Surrogate-model predictions

HfO₂ [Pca2₁], calcium-for-hafnium substitution paired with a tantalum-for-hafnium substitution (Ca_Hf–Ta_Hf)
functional: ML-hybrid DFT (HSE06)
binding energy Eb (energy cost of separating the pair) for EF at the CBM: -1.26 eV